Learned estimates of DFT results (not simulated directly):

Cd4HgH2Br2O5 (space group No. 82), Te at the H position (TeH) by an ML model of the study of a defect (r²SCAN, against HSE06's band edges) (remark: further charges may be stable) → defect's formation energy in mid-gap, under the growth that favours it 1.17 eV
K3YTa2O8 (space group P-3m1), (0001) surface by ML-DFT (r2SCAN) → ionization potential 6.35 eV
amorphous Si–Sr–O (30.3 at.% Si, 4.5 at.% Sr and 65.2 at.% O) by ML-DFT (r2SCAN) (remark: a learned potential made the glass) → formation energy -2.97 eV/atom
Ge16Te3Se9S4 (space group P4/nmm) by ML-HSEsol → static permittivity 109
Ga2TaO5 (space group No. 33), W at the Ta position (WTa) by ML-DD-RSH-CAM (remark: further charges may be stable) → transition level above valence band (+1/0) 2.58 eV
CsRbBeF4 (space group No. 9), Cs–Be exchange defect, charge: 0 by ML-DFT (r2SCAN) → energy to exchange two nearby atoms 3.49 eV
LaRuGeSi (space group No. 11) by ML-DFT (r2SCAN) → plasma frequency 3.55 eV
CuPO3 (space group Pm) by ML-DFT (r2SCAN) → electronic permittivity by r2SCAN 3.03
Cu(111) on Si3N4(0001) (β-silicon nitride structure) by ML-r²SCAN+rVV10 with HSE06 band edges → electron barrier 3.81 eV
cubic ScNiSb(100)/rhombohedral BaTiO3(11-20) heterostructure by ML-r²SCAN+rVV10 with HSE06 band edges → valence offset (film less substrate) 3.48 eV
Pd(001) on top of NbC(110) (rock salt structure) by ML-r²SCAN+rVV10 (remark: this method failed a lab check) → work of separation 4.31 J/m²
ScAlCu2SnS6 (space group No. 9), neutral S vacancy (VS), S-rich chemical potentials by ML-r²SCAN+rVV10 → defect formation energy 1.83 eV
Zn5Si2(001) surface (space group No. 15) by ML-DFT (r2SCAN) → surface energy 0.59 J/m²
Ni14CoGe(010) surface (space group No. 65) by ML-DFT (r2SCAN) → surface energy 2.25 J/m²
TiO2 (space group No. 136), vanadium at the Ti position by ML-r²SCAN with HSE06 band edges (remark: further charges may be stable) → transition level above valence band (+1/0) 1.79 eV
Al9P (space group P4/m), (210) surface by ML-DFT (r2SCAN) → work function 4.14 eV
Al3Ti on amorphous SiO2 by ML-DFT (r2SCAN) (remark: a learned potential made the glass; this method failed a lab check) → effective work function 3.96 eV
TiO(WO4) (space group No. 62), (101)-oriented surface, from the bulk band edges by ML-DFT (r2SCAN) → ionization potential 9.00 eV
amorphous Co73B18Si9 by ML-DFT (r2SCAN) (remark: a learned potential made the glass) → density 7.99 g/cm³
Sc2Au4ZnAl (space group P4/mmm) by ML-DFT (r2SCAN) → plasma frequency 5.95 eV
Zn(0001) contact to 1L-WSSe (S side down) by ML-r²SCAN+rVV10 → unrelaxed work of separation 0.45 J/m²
In3AlAs4 (space group P-43m), Al migration by the interstitial mechanism, charge: 3, path: the easiest by ML-HSE06 on a learned potential's paths → migration barrier 1.31 eV
Zr3Ta gate electrode on SiO2 by ML-DFT (r2SCAN) (remark: a learned potential made the glass) → unrelaxed work of separation 3.16 J/m²
Sc2Th5S8 (space group Immm), (010) surface by ML-DFT (r2SCAN) → work function 2.42 eV
In0.625Al0.0625Ga0.3125As/InxAl1−xAs (x = 0.1875), strained to GaAs (001) by ML-HSE06 with spin–orbit coupling (remark: this method failed a lab check) → electron barrier from the first layer into the second 0.60 eV
amorphous Zr49Ta46Hf5 oxide by ML-r²SCAN with HSE06's shift (remark: a learned potential made the glass; this method failed a lab check) → predicted Tauc gap 4.81 eV
amorphous Si52Al48 oxynitride with 23% N by ML-DFT (r2SCAN) (remark: a learned potential made the glass) → predicted gap with tail states 3.66 eV
RuAl on GaSb(001) by ML-DFT (r2SCAN) → interface energy 0.90 J/m²
P6422 TaSi2(0001) on I41/a SrMoO4(001) by ML-r²SCAN+rVV10 with HSE06 band edges (remark: this method failed a lab check) → electron barrier 0.63 eV
largely disordered Ti3Nb gate electrode on Al2O3 by ML-DFT (r2SCAN) (remark: a learned potential made the glass; this method failed a lab check) → effective work function 3.69 eV
Cu5MgS4 (space group No. 123) by ML-DFT (r2SCAN) → predicted band gap 0.00 eV
Sb4Te3Se3 (space group Cm) by ML-r²SCAN+rVV10 → energy of formation -0.21 eV per atom